Wherever a method is named below, the value is a machine-learned estimate of what it would give, not a calculation or measurement. Some random noise has been added.

For Ga substituting for Zn in the first coordination shell of interstitial C in zinc-blende ZnS, estimated HSE06 gives the neutral-pair binding energy as 2.2 eV.
Turning to monolayer WSe2 with the As-on-Se substitution sitting right next to an adsorbed H atom, the estimated HSE06 neutral complex binding energy amounts to 2.3 eV.
When Mo-ended Mo3Si(001) (A15 structure) covered first with 7.0 Cl atoms per square nanometre and then with CoAl(110) (remark: not checked against measurements) is treated with estimated r2SCAN, the separation energy per unit area (after relaxation, impurity kept on the side that minimizes the energy) is 0.22 J/m².
Q: What is the estimated r2SCAN segregation energy per atom (most stable interface position minus a position inside the semiconductor) for an interstitial S atom at the interface that SiGe(001) forms with YCu2 (remark: an idealized interface)? A: -5.4 eV.
Question: For one Na atom in an interstitial position paired with interstitial Na at nearest-neighbour distance in fluorite CeO2, what is the neutral complex binding energy in estimated HSE06? Answer: 1.5 eV.
Here the relaxed work of adhesion for a film of Sb(0001) on SrF2(111) (fluorite structure) with 10.8 Cl atoms per square nanometre at the interface (remark: not checked against measurements) is given by estimated r2SCAN as 0.1 J/m2.
The estimated r2SCAN value of the energy of segregation (dopant at the optimal interface site minus dopant in the semiconductor) for Hf5Si3 on Ge(001) with an interstitial Co atom at the interface (remark: an idealized interface) is -2.0 eV.
For Sn on a host lattice site located at the Si(001)/amorphous Hf2La2O7 boundary (remark: an idealized interface; a learned potential made the glass), the segregation energy (best interface site versus semiconductor bulk, negative values favour pile-up) expected from estimated r2SCAN is about -0.5 eV.
This section concerns a layer of Cd(0001) on a substrate of V-ended cubic perovskite-type SrVO3(001) with 4.1 F atoms per square nanometre sandwiched between them (remark: not checked against measurements), whose work of separation (relaxed, with the impurity staying on whichever surface gives the lower energy) in estimated r2SCAN is 0.30 J/m2.
If you need the binding energy (cost of moving the two defects far apart, all species neutral) for the 1NN complex of the Li_i defect with substitutional Re on the In site in InP, estimated HSE06 gives 0.28 eV.
